Machine-learning estimates, not calculations

At the ML-r²SCAN+rVV10 level, a film of sodium bromide (100) [Fm-3m] on ScAlN$_2$(110) [Pmc2$_1$] [wurtzite (10-10)] shows an interfacial work of separation of 0.6 J/m^2.
At the ML-r²SCAN+rVV10 level, P63/mmc Mg(0001) on Pnnm PtO2(110) (remark: this method failed a lab check: work of separation) shows an interfacial work of separation of 4.7 J/m^2.
At the ML-r²SCAN+rVV10 level, Cmcm Nb2B3(111) on Pm-3m RuAl(110) shows an interfacial work of separation of 4.07 J/m^2.
At the ML-r²SCAN+rVV10 level, a film of cadmium(0001) [P6$_3$/mmc] on zinc selenide (111)A [F-43m] (remark: this method failed a lab check: work of separation) shows an interfacial work of separation of 0.63 J/m^2.
According to ML-r²SCAN+rVV10, R-3c LaCuO3(11-20) on Cmcm TaB(010) has an interfacial work of separation of 5.89 J/m^2.
At the ML-r²SCAN+rVV10 level, gold(111)/magnesium tungstate (−111) (wolframite structure) (remark: this method failed a lab check: a work of adhesion's change between two substrates) shows an interfacial work of separation of 0.5 J/m^2.
According to ML-r²SCAN+rVV10, Pm-3n V3Ge(111) on Fm-3m Rb2PtCl6(111) (remark: this method failed a lab check: work of separation) has an interfacial work of separation of 1.77 J/m^2.
According to ML-r²SCAN+rVV10, Fm-3m Pd(100) on Pnma YScO3(001) (remark: this method failed a lab check: work of separation) has an interfacial work of separation of 1.8 J/m^2.